# Properties predicted by machine learning for materials that may not exist

Calculations on AlB₃C₃ in R-3c (at a temperature of 300 K) with ML-r²SCAN yield a lattice contribution to thermal conductivity in the isotopically pure limit of 59 W m-1 K-1.